Surrogate-model predictions

Calculations on ZrSe₃(001) (P2₁/m) with a RuO₂(100) (P4₂/mnm) overlayer with ML-predicted r²SCAN+rVV10 (remark: this method failed a lab check: work of separation) yield an interface separation energy of 0.32 J m⁻². Calculations on BiTi₈O₇(010) (Cmmm) with a ScRh₃(100) (Pm3̄m) overlayer with ML-predicted r²SCAN+rVV10 yield an interface separation energy of 3.67 J m⁻². Calculations on Ag₂BaSnS₄(001) (I222) with a V₅Si₃(110) (I4/mcm) overlayer with ML-predicted r²SCAN+rVV10 (remark: this method failed a lab check: work of separation) yield an interface separation energy of 2.71 J m⁻². Calculations on F-43m AlAs(110) on R-3m RbHoSe2(10-11) with ML-predicted r²SCAN+rVV10 yield an interface separation energy of 0.43 J m⁻². With ML-predicted r²SCAN+rVV10, we obtain for Mg₂Ge(111) (Fm3̄m) with a PtSn₂(111) (Fm3̄m) overlayer (remark: this method failed a lab check: work of separation) an interface separation energy of 1.51 J m⁻². With ML-predicted r²SCAN+rVV10, we obtain for HoRh(110) (Pm3̄m) with a ZrNi₃(0001) (P6₃/mmc) overlayer an interface separation energy of 3.31 J m⁻². With ML-predicted r²SCAN+rVV10, we obtain for CaHCl(001) (P4/nmm) with a MgO(100) (Fm3̄m) overlayer an interface separation energy of 0.27 J m⁻². With ML-predicted r²SCAN+rVV10, we obtain for CaGa₂As₂(101̄4) (R3̄m) with a Hf(101̄0) (P6₃/mmc) overlayer (remark: this method failed a lab check: work of separation) an interface separation energy of 2.44 J m⁻². With ML-predicted r²SCAN+rVV10, we obtain for TbZn(111) (Pm3̄m) with a CoSi₂(111) (Fm3̄m) overlayer an interface separation energy of 3.02 J m⁻². With ML-predicted r²SCAN+rVV10, we obtain for Hf₂Te(001) (C2/m) with a BaAg₂(011) (Imma) overlayer an interface separation energy of 0.96 J m⁻². With ML-predicted r²SCAN+rVV10, we obtain for SrZn₂P₂(0001) (P3̄m1) with a Li₃P(0001) (P6₃/mmc) overlayer an interface separation energy of 1.52 J m⁻². Calculations on P4/mbm V3B2(110) on P-3m1 SrMg2Sb2(0001) with ML-predicted r²SCAN+rVV10 (remark: this method failed a lab check: work of separation) yield an interface separation energy of 2.13 J m⁻². Calculations on In₂Si₂O₇(010) (C2/m) with a RbCl(110) (Fm3̄m) overlayer with ML-predicted r²SCAN+rVV10 yield an interface separation energy of 1.11 J m⁻². With ML-predicted r²SCAN+rVV10, we obtain for Pm-3m PdCu3(100) on I-4 Cu2ZnSnS4(001) (remark: this method failed a lab check: work of separation) an interface separation energy of 1.73 J m⁻². With ML-predicted r²SCAN+rVV10, we obtain for Pm-3m TbZn(111) on P4/nmm ZrS(001) an interface separation energy of 1.78 J m⁻². Calculations on Ti₃AlC(100) (Pm3̄m) with a TiGa₃(001) (I4/mmm) overlayer with ML-predicted r²SCAN+rVV10 yield an interface separation energy of 3.18 J m⁻².